Task: estimate the ML-r²SCAN result for Cr₃Fe₄Co₁₇GeB₁₂ (Pm3̄m, no. 221).
Answer: ΔE_f -0.20 eV per atom

Task: estimate the ML-r²SCAN result for Ba₂Y₆IrO₈ (P6/mmm, no. 191).
Answer: electrical resistivity at 300 K 85 μΩ·cm

Task: estimate the ML-r2SCAN+rVV10 result for the bcc Na(100)/double perovskite Ca₃WO₆(010) interface (remark: this method failed a lab check).
Answer: work of interfacial separation 0.73 J m-2

Task: estimate the ML-HSE06 + SOC result for In0.1875Al0.8125P/In0.4375Al0.5625As0.4375P0.5625 on InP(001) (remark: this method failed a lab check).
Answer: conduction band offset E_c(second layer) − E_c(first layer) 0.30 eV

Task: estimate the ML-r2SCAN+U+rVV10 result for NaVCl₃ (P6₃/mmc, no. 194) (at 300 K).
Answer: phonon thermal conductivity of the isotopically pure crystal 1.62 W/(m·K)

Q: What does ML-r2SCAN with HSE06 band edges give for HfAl3 on BP(001) (remark: this method failed a lab check)?
A: The Schottky barrier height for electrons is 0.97 eV.

Q: What does ML-r2SCAN with HSE06 band edges give for F_S in LiCu₃TiS₄ (P4̄3m, no. 215) (in the growth that favours it most) (remark: further charges may be stable)?
A: The E_form (E_F at midgap) is 2.13 eV.

Task: estimate the ML-r2SCAN+rVV10 result for TiTe₂/1L WSSe (Se side down).
Answer: work of adhesion W_adh for rigid separation 0.28 J m-2

Task: estimate the ML-HSE06 result for Cs₄Sr₄AgCl₁₃ (C2/c, no. 15).
Answer: high-frequency dielectric constant ε_∞ 2.55

Q: What does ML-r²SCAN give for Cs₂Sr₈Ce₂Pb₃O₁₉ (Ccc2, no. 37)?
A: The ε(0) is 15.3.

Q: What does ML-r2SCAN+rVV10 with HSE06 band edges give for cubic KZnF₃(110) on top of pyrochlore La₂Zr₂O₇(110)?
A: The valence band offset E_v(film) − E_v(substrate) is -1.95 eV.

Q: What does ML-r²SCAN give for TaTcIrAl (F4̄3m, no. 216)?
A: The predicted VBM–CBM gap is 0.08 eV.